Compound, Theory, Remark, Hole barrier from the first layer into the second [eV]
"interface of GaAs with Ga0.75Al0.25As, coherently strained to (110)-oriented InP", ML-HSE06 with spin–orbit coupling, this method failed a lab check, 0.14
"interface of Al0.8125Ga0.1875As0.25Sb0.75 with GaSb, coherently strained to (001)-oriented AlSb", ML-HSE06 with spin–orbit coupling, this method failed a lab check, -0.43
"interface of GaP0.1875As0.8125 with GaAs, coherently strained to (001)-oriented GaP0.6875Sb0.3125", ML-HSE06 with spin–orbit coupling, this method failed a lab check, -0.06
In0.3125Ga0.6875As/GaAs0.625Sb0.375 on InP(001), ML-HSE06 with spin–orbit coupling, this method failed a lab check, -0.27
"interface of In0.625Al0.0625Ga0.3125As0.625P0.375 with Al0.625Ga0.375As0.25Sb0.75, coherently strained to (001)-oriented InP", ML-HSE06 with spin–orbit coupling, this method failed a lab check, -0.56
"interface of Ga0.9375Al0.0625Sb with Ga0.4375In0.5625As, coherently strained to (001)-oriented In0.55Ga0.45As", ML-HSE06 with spin–orbit coupling, this method failed a lab check, 0.80
"interface of Ga0.875In0.125P with Ga0.8125Al0.1875As, coherently strained to (001)-oriented GaAs", ML-HSE06 with spin–orbit coupling, this method failed a lab check, -0.22
"interface of Al0.9375In0.0625N with In0.125Al0.1875Ga0.6875N, coherently strained to (10−10)-oriented AlN", ML-HSE06 with spin–orbit coupling, this method failed a lab check, -0.80
"interface of ZnTe with Zn0.1875Cd0.8125Se0.375Te0.625, coherently strained to (001)-oriented ZnTe", ML-HSE06 with spin–orbit coupling, this method failed a lab check, 0.12
"interface of In0.25Ga0.75As0.3125Sb0.6875 with GaSb, coherently strained to (001)-oriented InP", ML-HSE06 with spin–orbit coupling, this method failed a lab check, -0.16
"interface of InP0.25As0.75 with Mg0.9375Zn0.0625Se, coherently strained to (110)-oriented InP", ML-HSE06 with spin–orbit coupling, this method failed a lab check, 1.84
"interface of GaAs with Al0.125Ga0.875As0.625P0.375, coherently strained to (001)-oriented AlP", ML-HSE06 with spin–orbit coupling, this method failed a lab check, 0.31
In0.125Ga0.875As/Al0.75Ga0.25As on Al0.0625Ga0.9375As0.625Sb0.375(001), ML-HSE06 with spin–orbit coupling, this method failed a lab check, 0.39
"interface of Ge0.875Si0.125 with GaAs, coherently strained to (110)-oriented GaAs0.25P0.75", ML-HSE06 with spin–orbit coupling, this method failed a lab check, 0.49
"interface of CdSe with Al0.75In0.25As, coherently strained to (001)-oriented InP", ML-HSE06 with spin–orbit coupling, this method failed a lab check, -0.48
"interface of Ga0.8125In0.1875As with AlP, coherently strained to (001)-oriented InP", ML-HSE06 with spin–orbit coupling, this method failed a lab check, 0.73
"interface of Ga0.0625In0.9375As with Cd0.8125Hg0.1875Se, coherently strained to (001)-oriented InP", ML-HSE06 with spin–orbit coupling, this method failed a lab check, 0.65
In0.1875Al0.8125N/Al0.8125Ga0.1875N on ZnO(0001), ML-HSE06 with spin–orbit coupling, this method failed a lab check, 0.03
"interface of Al0.5625Ga0.4375As0.3125Sb0.6875 with Hg0.5625Cd0.4375Se0.9375Te0.0625, coherently strained to (110)-oriented GaAs", ML-HSE06 with spin–orbit coupling, this method failed a lab check, 0.58
In0.1875Al0.125Ga0.6875N/GaN on GaN(0001), ML-HSE06 with spin–orbit coupling, this method failed a lab check, 0.14
"interface of Si0.59375Ge0.375Sn0.03125 with Ge0.625Si0.375, coherently strained to (001)-oriented Si0.75Ge0.25", ML-HSE06 with spin–orbit coupling, this method failed a lab check, -0.15
Si0.09375Ge0.90625/Si0.75Ge0.125Sn0.125 on Ge(001), ML-HSE06 with spin–orbit coupling, this method failed a lab check, 0.30
"interface of CdSe with In0.125Ga0.875As0.125Sb0.875, coherently strained to (110)-oriented GaSb", ML-HSE06 with spin–orbit coupling, this method failed a lab check, -1.44
"interface of Ga0.625Al0.375N with Zn0.875Cd0.125O, coherently strained to (10−10)-oriented GaN", ML-HSE06 with spin–orbit coupling, this method failed a lab check, -0.35
"interface of GaSb0.5As0.5 with In0.5Al0.5As0.9375Sb0.0625, coherently strained to (110)-oriented GaSb", ML-HSE06 with spin–orbit coupling, this method failed a lab check, 0.51
Hg0.125Cd0.875S0.5625Te0.4375/InAs0.0625P0.9375 on CdSe0.5Te0.5(001), ML-HSE06 with spin–orbit coupling, this method failed a lab check, -0.24
"interface of ZnO with In0.125Al0.125Ga0.75N, coherently strained to (10−10)-oriented CdO", ML-HSE06 with spin–orbit coupling, this method failed a lab check, -0.07
"interface of Ga0.25In0.75As with In0.8125Ga0.1875As0.625P0.375, coherently strained to (001)-oriented AlAs0.25Sb0.75", ML-HSE06 with spin–orbit coupling, this method failed a lab check, 0.10
"interface of Ge0.78125Si0.21875 with Ge0.75Si0.25, coherently strained to (001)-oriented Si0.1875Ge0.8125", ML-HSE06 with spin–orbit coupling, this method failed a lab check, 0.02
Al0.9375Ga0.0625As0.1875P0.8125/Al0.375Ga0.625P on GaAs(001), ML-HSE06 with spin–orbit coupling, this method failed a lab check, -0.27
"interface of Cd0.5625Zn0.4375Se with In0.1875Al0.8125As0.125Sb0.875, coherently strained to (001)-oriented InP", ML-HSE06 with spin–orbit coupling, this method failed a lab check, -1.42
"interface of Al0.125Ga0.875As0.4375Sb0.5625 with In0.25Ga0.75As0.5625Sb0.4375, coherently strained to (001)-oriented InP", ML-HSE06 with spin–orbit coupling, this method failed a lab check, -0.04